Estimates from a network trained on simulations for possibly hypothetical materials (not simulated directly):

* orthorhombic Cu$_3$Ag (Pmmn), Ag_Cu–Cu_Ag double antisite, charge: 0: ML-r2SCAN energy cost of swapping two nearby atoms 0.0 eV
* tetragonal HfZn$_8$Si$_7$Sb$_{16}$ (213) (I$\bar{4}$): ML-r2SCAN specific surface energy 0.6 J m⁻²
* LaGaO$_3$/NaSbO$_3$ interface, strained to SrZr$_{0.25}$Ti$_{0.75}$O$_3$ (001): an ML model of a dielectric-dependent hybrid with spin–orbit coupling (remark: this method failed a lab check) VBM of LaGaO$_3$ relative to NaSbO$_3$ 0.6 eV
* orthorhombic CaZrMg$_6$ (Amm2): ML-r2SCAN bulk modulus K 40 GPa
* Hf$_{0.68}$B$_{0.32}$O$_{1.65}$N$_{0.12}$ glass: ML-r2SCAN+rVV10 (remark: a learned potential made the glass) material density 7.7 g cm⁻³
* Cd (0001) deposited on Y$_2$SiO$_5$ (001) (X2 oxyorthosilicate type): ML-r2SCAN+rVV10 with HSE06 band edges φ$_{Bn}$ 3.0 eV
* monoclinic Na$_3$V$_2$Sb$_3$P$_4$O$_{24}$ (C2/m): ML-r2SCAN conduction-band effective mass 8 m_e
* orthorhombic CuAl$_2$Si$_2$O$_7$F$_2$ (Pnma), neutral O vacancy defect (VO), in the oxygen-rich limit: ML-r2SCAN formation energy E$_f$ 5.3 eV
* Ag (111) deposited on CeO$_2$ (110) (fluorite type): ML-r2SCAN+rVV10 (remark: this method failed a lab check) work of interfacial separation per unit area 0.9 J m⁻²
* tetragonal Cs$_2$KSiF$_7$ (P4/mbm): ML-r2SCAN hole effective mass 4 m_e
* monoclinic Ag$_2$BiInS$_4$ (P2/c), temperature: 300: ML-r2SCAN isotropic average of the lattice thermal conductivity tensor at 300 K without isotopic disorder (phonon Boltzmann equation, r2SCAN meta-GGA) 0.8 W m⁻¹ K⁻¹
* triclinic RbCa$_7$GaSn$_6$U$_7$O$_{42}$ (P1): ML-r2SCAN+rVV10 E$_{form}$ -2.9 eV/atom
* trigonal PuAl$_4$C$_4$ (P$\bar{3}$m1): ML-HSE06 predicted energy band gap 0.0 eV
* tetragonal K$_2$MnSiS$_4$ (I$\bar{4}$2m): ML-r2SCAN (remark: without LO-TO splitting) highest phonon wavenumber at q = 0 (without LO–TO splitting) 513 cm^-1
* Sr$_{0.5}$Pb$_{0.5}$Sn$_{0.75}$Ti$_{0.25}$O$_3$/KNbO$_3$ interface, strained to SrSnO$_3$ (001): an ML model of a dielectric-dependent hybrid with spin–orbit coupling (remark: this method failed a lab check) CBM of KNbO$_3$ relative to Sr$_{0.5}$Pb$_{0.5}$Sn$_{0.75}$Ti$_{0.25}$O$_3$ -1.6 eV
* ScIn3 on 4H-SiC(0001): ML-r2SCAN interfacial energy 1.3 J m⁻²